Q: What does ML-r2SCAN give for the Ru_Si–Si_Ru double antisite in Ni₃RuSi₂ (Pmc2₁, orthorhombic) (charge: 0)?
A: The swap energy ΔE_swap for two nearby atoms is 1.92 eV.

Task: estimate the ML-r2SCAN result for the Ca_Zr–Zr_Ca double antisite in Ca₂ZrS₄ (Pbam, orthorhombic) (charge: 0).
Answer: swap energy ΔE_swap for two nearby atoms 0.77 eV

Task: estimate the ML-r2SCAN result for the Ca_Ir–Ir_Ca double antisite in CaTiTaIr₂ (I-4m2, tetragonal) (charge: 0).
Answer: swap energy ΔE_swap for two nearby atoms 3.85 eV

Q: What does ML-r2SCAN give for the Ni_Y–Y_Ni double antisite in YNiC₂ (Amm2, orthorhombic) (charge: 0)?
A: The swap energy ΔE_swap for two nearby atoms is 6.93 eV.